Formula & Symmetry & Method & Plasma frequency ωp [eV] \\
\hline
TeAu₂In₉ & P6/mmm & ML-DFT (r2SCAN) & 5.35 \\
Ca₆TaTi₂Al₁₅Au₉ & Cmc2₁ & ML-DFT (r2SCAN) & 2.45 \\
Ni2HfZr & P4mm & ML-DFT (r2SCAN) & 4.10 \\
ScZn6Ga3Au & P-6m2 & ML-DFT (r2SCAN) & 4.67 \\
Ca₃Rh₆MoB₂ & P1 & ML-DFT (r2SCAN) & 2.78 \\
LaRhAgAl₂ & P4/nmm & ML-DFT (r2SCAN) & 4.02 \\
Sc₃Ru₄Al & Pmmm & ML-DFT (r2SCAN) & 5.35 \\
CuMgSn₄ & C2/c & ML-DFT (r2SCAN) & 5.60 \\
CaLaAu₃ & Cmcm & ML-DFT (r2SCAN) & 3.66 \\
ScNbGa & P4/nmm & ML-DFT (r2SCAN) & 3.72 \\
Ba₆SrCa₂ & P6̄m2 & ML-DFT (r2SCAN) & 1.23 \\
Sc₄NiRh₃ & P4/mmm & ML-DFT (r2SCAN) & 4.49 \\
Sr₄Pd₃Cu & Pmm2 & ML-DFT (r2SCAN) & 3.30 \\
La6Zr6TiSiPt5Rh5 & P3m1 & ML-DFT (r2SCAN) & 2.22 \\
Ba₃Pt₄Zn₇ & C2/m & ML-DFT (r2SCAN) & 3.34 \\
Nb₄Co₄Si₇ & I4/mmm & ML-DFT (r2SCAN) & 2.31 \\